monoclinic InGa2As3 (Cc, #9), Si_Ga, optimal growth conditions for forming the defect; ML-r2SCAN+rVV10 with HSE06 band edges (remark: further charges may be stable); defect formation energy of the 0 charge state for EF at the valence band edge: 0.7 eV
cubic PdGaSi (F-43m, #216); ML-r2SCAN meta-GGA; imaginary part of the interband dielectric function at 2 eV: 10